compound, symmetry, system, theory, remark, result
(111)-oriented HfV2Ir surface, "P42/n, no. 86", -, ML-r²SCAN+rVV10, -, E_vac − E_F 3.97 eV
MgZnTe2, "I-42d, no. 122", "H_Te, defect formation energy minimized over growth conditions", ML-r²SCAN+rVV10 with HSE06 band edges, further charges may be stable, formation energy with the Fermi level at midgap 1.98 eV
a-Mg0.4Si0.34Sc0.26O0.91N0.37, -, -, an ML model of a learned potential, -, ρ 3.13 g/cm^3
perovskite CaSnO3(100) covered by TiAlN2(001) [rock salt (100)], -, -, ML-r²SCAN+rVV10 with HSE06 band edges, this method failed a lab check, electron Schottky barrier -0.06 eV
SrNiZn, "Pnma, no. 62", "neutral V_Zn, Zn-rich conditions", ML-r²SCAN, -, energy of formation 1.06 eV
"Pb3Ba gate electrode on a-Al2O3, with 4.5 interfacial O atoms per nm²", -, -, ML-r²SCAN, a learned potential made the glass; this method failed a lab check, EWF 4.19 eV
(10-2)-oriented La2Hf6Sc5Ge4C2 surface, "Pmn21, no. 31", -, ML-GGA-PBEsol, -, E_vac − E_F 3.22 eV
"crystalline MnPt gate electrode on a-Al2O3, with 4.5 interfacial O atoms per nm²", -, -, ML-r²SCAN, a learned potential made the glass, work of separation with slabs frozen at the interface geometry 2.16 J m-2